Learned estimates of DFT results for real and hypothetical materials

At the ML-HSE06 hybrid DFT level, bromine on the sulfur site (Br$_{S}$) in hafnium disulfide (HfS$_2$) (R-3m, no. 166) (remark: further charges may be stable) shows a (+1/0) level relative to the valence band maximum of 1.80 eV.
At the ML-DD-RSH-CAM level, a native tin interstitial (Sn$_{i}$) in Ga$_2$O$_7$Sn$_2$ (P2$_1$, no. 4) (remark: further charges may be stable) shows a (+1/0) level relative to the valence band maximum of 4.64 eV.